ML estimates (not calculations)

- Pd2Cu3Zn (C2/m, #12): ML-r2SCAN bare intraband plasma frequency ħω_p 6.2 eV
- Mn2Be2VSb2Ru3 (R-3m, #166): ML-r2SCAN bare intraband plasma frequency ħω_p 3.0 eV
- Sr2ZrIrO6 (I4/m, #87): ML-r2SCAN bare intraband plasma frequency ħω_p 2.1 eV
- MnCo2 (P6_3/mmc, #194): ML-r2SCAN bare intraband plasma frequency ħω_p 5.0 eV
- CuTa2Ir (Ama2, #40): ML-r2SCAN bare intraband plasma frequency ħω_p 3.1 eV
- La2TaRu5Si2 (P4/mbm, #127): ML-r2SCAN bare intraband plasma frequency ħω_p 2.8 eV
- Rh8Zn3 (C2/m): ML-r2SCAN bare intraband plasma frequency ħω_p 3.4 eV
- Ti4PdB6 (P3m1, #156): ML-r2SCAN bare intraband plasma frequency ħω_p 2.8 eV
- ScZrFeCu (P1, #1): ML-r2SCAN bare intraband plasma frequency ħω_p 2.8 eV
- La3Ga5 (Fddd): ML-r2SCAN bare intraband plasma frequency ħω_p 2.2 eV
- NaMgAg4In2 (R-3m, #166): ML-r2SCAN bare intraband plasma frequency ħω_p 7.4 eV
- Ti3Ni5Sb4 (Pm, #6): ML-r2SCAN bare intraband plasma frequency ħω_p 1.6 eV
- Co4La3S8 (C2/m, #12): ML-r2SCAN bare intraband plasma frequency ħω_p 1.5 eV
- Zn3NiAg2Al3 (P-62m, #189): ML-r2SCAN bare intraband plasma frequency ħω_p 6.2 eV
- Pd8In2Sn (C2/m, #12): ML-r2SCAN bare intraband plasma frequency ħω_p 5.5 eV
- LuScSi (I4/mmm): ML-r2SCAN bare intraband plasma frequency ħω_p 2.4 eV